Surrogate-model predictions

crystal  space group  case  theory  migration barrier [eV]
ZnTe (zinc telluride)  F-43m  antimony diffusing interstitially, zinc-blende, +1 charge state  ML-DFT-r2SCAN  0.65
Si  Fd-3m  Ta migration by the interstitial mechanism, diamond-cubic, charge +3  ML-DFT-r2SCAN  1.9
SiO2  P3221  As migration by the interstitial mechanism, α-quartz, charge 0  ML-predicted DFT-HSE06  0.74
Si3N4 (silicon nitride)  P6_3/m  hafnium diffusing interstitially, β-phase, +4 charge state  surrogate DFT-r2SCAN  0.66
Sc2O3  Ia-3  Co migration by the interstitial mechanism, bixbyite, charge +3  surrogate DFT-HSE06  1.97
ZnO  P63mc  Br migration by the interstitial mechanism, wurtzite, charge +3  ML-predicted DFT-HSE06  1.11
SnO2 (stannic oxide)  P4_2/mnm  chromium diffusing interstitially, rutile, +6 charge state  ML-estimated DFT-HSE06  1.04
YF3 (yttrium trifluoride)  Pnma  nitrogen diffusing interstitially, orthorhombic, -1 charge state  ML-DFT-r2SCAN  0.93
ZrO2  P42/nmc  Au migration by the interstitial mechanism, tetragonal, charge +1  ML-DFT-HSE06  1.5
ZrN (zirconium mononitride)  Fm-3m  migration of the Se_Zr–V_Zr pair, rock-salt  ML-estimated DFT-r2SCAN  3.55
Y3Al5O12 (yttrium aluminum garnet)  Ia-3d  lanthanum diffusing interstitially, garnet, +3 charge state  surrogate DFT-r2SCAN  1.76
GeO2 (germanium oxide)  P4_2/mnm  carbon diffusing interstitially, rutile, -2 charge state  ML-DFT-HSE06  1.95